Neural-network predictions:

Pnma GeS(100) on R-3m Ba3Nb2O8(01-12) / ML-r2SCAN+rVV10 / interface dipole 1.32 eV
Mg2HgZn2S5 in I-4m2 / ML-r2SCAN+SOC / valence spin splitting coefficient α 0.0963 eV Å
LuRhF6 in R-3 / ML-DFT-HSE06 / refractive index 1.562
CsBa2PaS5 in P-1 / ML-r2SCAN+rVV10 and r2SCAN / strongest infrared line's intensity 703 km/mol
MgGd2MoO6 in P1 / ML-r2SCAN+U / elastic constant (C33) 239 GPa
Y4AgGa3 in Cccm / ML-DFT-r2SCAN / cohesive energy 4.06 eV/atom
KInCl2 in C2/m / ML-DFT-HSE06 / predicted least direct gap 3.42 eV
BaRa4CaW2O12 in Imm2 / ML-r2SCAN+SOC / conduction spin splitting coefficient α 0.1305 eV Å